Task: estimate the ML-r2SCAN+rVV10 with HSE06 band edges result for potassium(110) in contact with Sr-ended orthorhombic perovskite-type strontium hafnate (010).
Answer: n-type barrier height 1.70 eV

Q: What does ML-r2SCAN+rVV10 with HSE06 band edges give for molybdenum(110) in contact with rutile-type tin dioxide (100)?
A: The n-type barrier height is -0.50 eV.

Q: What does ML-r2SCAN+rVV10 with HSE06 band edges give for silver(001) in contact with wurtzite-type beryllium oxide (10−10)?
A: The n-type barrier height is 5.08 eV.

Task: estimate the ML-r2SCAN+rVV10 with HSE06 band edges result for iridium(001) in contact with rock salt-type lithium chloride (001).
Answer: n-type barrier height 4.24 eV

Task: estimate the ML-r2SCAN+rVV10 with HSE06 band edges result for ruthenium(0001) in contact with rock salt-type potassium bromide (110).
Answer: n-type barrier height 2.08 eV

Q: What does ML-r2SCAN+rVV10 with HSE06 band edges give for gallium(010) in contact with indium oxide (0001) (corundum type)?
A: The n-type barrier height is -0.58 eV.

Task: estimate the ML-r2SCAN+rVV10 with HSE06 band edges result for TiN(001) on YVO4(100) (zircon structure).
Answer: n-type barrier height 0.15 eV

Task: estimate the ML-r2SCAN+rVV10 with HSE06 band edges result for cobalt(0001) in contact with bismite-type bismuth oxide (−101).
Answer: n-type barrier height 1.40 eV

Q: What does ML-r2SCAN+rVV10 with HSE06 band edges give for Pb(111) on ZnF2(110) (rutile structure)?
A: The n-type barrier height is 0.63 eV.

Task: estimate the ML-r2SCAN+rVV10 with HSE06 band edges result for Fe(110) on MgO(110) (rock salt structure).
Answer: n-type barrier height 2.78 eV

Task: estimate the ML-r2SCAN+rVV10 with HSE06 band edges result for zinc(0001) in contact with berlinite-type gallium phosphate (01−12).
Answer: n-type barrier height 2.13 eV

Q: What does ML-r2SCAN+rVV10 with HSE06 band edges give for iron(110) in contact with B-type pentoxide-type tantalum pentoxide (100)?
A: The n-type barrier height is 1.04 eV.

Task: estimate the ML-r2SCAN+rVV10 with HSE06 band edges result for rhodium(001) in contact with spinel-type magnesium aluminate (001).
Answer: n-type barrier height 3.58 eV

Q: What does ML-r2SCAN+rVV10 with HSE06 band edges give for Pt3Sn(111) on GeO2(0001) (quartz structure)?
A: The n-type barrier height is 0.75 eV.

Task: estimate the ML-r2SCAN+rVV10 with HSE06 band edges result for indium(101) in contact with germanium dioxide (101) (rutile type).
Answer: n-type barrier height 0.54 eV

Task: estimate the ML-r2SCAN+rVV10 with HSE06 band edges result for ruthenium(0001) in contact with lithium niobate-type lithium tantalate (10−10).
Answer: n-type barrier height 1.59 eV

Q: What does ML-r2SCAN+rVV10 with HSE06 band edges give for palladium(001) in contact with spinel-type zinc aluminate (001)?
A: The n-type barrier height is 3.05 eV.

Q: What does ML-r2SCAN+rVV10 with HSE06 band edges give for silver(111) in contact with andalusite-type Al2SiO5(101)?
A: The n-type barrier height is 2.77 eV.

Q: What does ML-r2SCAN+rVV10 with HSE06 band edges give for osmium(0001) in contact with sinoite-type disilicon dinitride oxide (110)?
A: The n-type barrier height is 4.31 eV.

Task: estimate the ML-r2SCAN+rVV10 with HSE06 band edges result for iridium(111) in contact with K2NiF4-type strontium orthotitanate (001).
Answer: n-type barrier height 1.28 eV

Q: What does ML-r2SCAN+rVV10 with HSE06 band edges give for bismuth(0001) in contact with matlockite-type bismuth oxychloride (001)?
A: The n-type barrier height is -0.03 eV.

Task: estimate the ML-r2SCAN+rVV10 with HSE06 band edges result for Na(110) on BaSO4(001) (baryte structure).
Answer: n-type barrier height 2.10 eV

Q: What does ML-r2SCAN+rVV10 with HSE06 band edges give for Pd(001) on K-ended KMgF3(001) (cubic perovskite structure)?
A: The n-type barrier height is 5.69 eV.

Q: What does ML-r2SCAN+rVV10 with HSE06 band edges give for lead(001) in contact with rutile-type magnesium fluoride (110)?
A: The n-type barrier height is 2.34 eV.